Rough figures, taken from calculations and perturbed at random.

With approximate HSE06, the binding energy (positive if they attract) (Na_Ca(-1) + F_i(0) → Na_Ca–F_i(-1)) for a pair made of a F self-interstitial and a substitutional Na impurity at the Ca site in CaF2 (Fm-3m) is 0.42 eV.
The entry for Mn migration by the vacancy mechanism in Ag (Fm-3m, fcc, on Ag's site, paired with a vacancy of Ag) records the approximate r²SCAN migration barrier (in all three dimensions) as 0.51 eV.
Note on Ce(111) bonded to Sr-ended SrZrO3(010) (remark: this method failed a lab check: a work of adhesion's change between two substrates): work of separation with approximate r2SCAN+rVV10 is about 1.5 J/m².
For reference, the approximate HSE06 binding energy (positive if they attract) (Si_C(0) + Si_C(0) + 2 e⁻ → Si_C–Si_C(-2)) for a pair made of Si on a lattice site and Si on a lattice site in cubic diamond (C) is -2.4 eV.
We report the approximate r2SCAN+rVV10 with HSE06 band edges hole barrier for C2/m NbAs2(20-1) on R3m InGaZnO4(11-20) (remark: this method failed a lab check: a barrier's change between two metals on one substrate) as 2.65 eV.
The approximate HSE06 data give the binding energy (positive if they attract) (v_Hf(-4) + H_i(+1) → v_Hf–H_i(-3)) for a pair made of the H interstitial and a Hf vacancy defect in polar orthorhombic HfO2 (Pca21) (remark: v_Hf(-4) may not be converged; v_Hf can rearrange into a lower defect) as 2.51 eV.
Property: electron barrier; system: zircon-type NbBO4(110) contacted by cubic LaCd(100) (remark: this method failed a lab check: a barrier's change between two metals on one substrate); approximate r2SCAN+rVV10 with HSE06 band edges value: 0.74 eV.
The approximate r2SCAN (VASP, relaxed) result for the segregation energy from the bulk of substitutional P on Ge site 3 of plane 3, with 1 Ge and 3 Si nearest neighbors, in sample 4 of an amorphous Ti0.50(Si,Ge)0.50 contact to Si0.5Ge0.5 is about -0.6 eV.
In the case of an interstitial fluorine impurity at the film-substrate interface of Si0.75Ge0.25 on Si(001) (1.69×10¹⁴ per cm²) (remark: the alloy is an ordered stand-in), the segregation energy (from the interior of Si) from approximate HSE06 is about -0.05 eV.
The approximate HSE06 metastable transition level below conduction band (-1/-2) for a pair made of the H interstitial and a F self-interstitial in CaF2 (Fm-3m) is about 3.1 eV.
With approximate r²SCAN, the transition level above valence band (+2/+1) for P on Ge's site next to P on Ge's site in zinc-blende SiGe (F-43m, an ordered alloy) (remark: P_Ge–P_Ge can rearrange into a lower defect) is about 1.06 eV.
Result for interstitial Ag diffusion in LaAlO3 (R-3c, rhombohedral, doubly positive, unpaired electrons: 1), approximate r²SCAN level, migration barrier (in all three dimensions): about 1.59 eV.
The approximate HSE06 number for the transition level below conduction band (0/-1) of Be on C's site next to Ge on C's site in C (Fd-3m) is about 1.27 eV.
Applied to BiOCl on LaOBr (remark: this method failed a lab check: barrier for holes), approximate r2SCAN+rVV10 with HSE06 band edges gives the hole barrier from the lower sheet into the upper as 0.54 eV.
